Values estimated by a neural network for known or invented materials:

[ML-r2SCAN with HSE06's shift] amorphous Zr44Al27La21Hf8 oxide (remark: a learned potential made the glass; this method failed a lab check): real part of the refractive index at 633 nm = 2.034
[ML-r²SCAN] ZrTi2Si (Cmcm): interband contribution to ε_2 at 1 eV = 31.1